Predictions of a model fitted to DFT for possibly hypothetical materials

Task: estimate the ML-r²SCAN+U result for Sc$_2$Nb$_2$Cr$_3$Co$_3$B$_6$O$_{26}$ (space group #2) (at 300 kelvin).
Answer: isotopically pure lattice thermal conductivity 12.9 W/(m K)

Task: estimate the ML-r²SCAN result for Cs$_4$KCu$_2$Si$_3$Te$_7$S (space group #160).
Answer: mean lattice thermal conductivity with one isotope of each element at 300 K by the Boltzmann equation in r2SCAN 0.264 W/(m K)

Q: What does ML-r²SCAN+rVV10 give for Rb$_4$Ga$_3$Te$_4$S$_6$ (space group #14) (at 300 kelvin)?
A: The isotopically pure lattice thermal conductivity is 0.40 W/(m K).

Task: estimate the ML-r²SCAN+rVV10 result for YPTeS$_3$ (space group #2) (temperature: 300).
Answer: mean lattice thermal conductivity with one isotope of each element at 300 K by the Boltzmann equation in r2SCAN 1.62 W/(m K)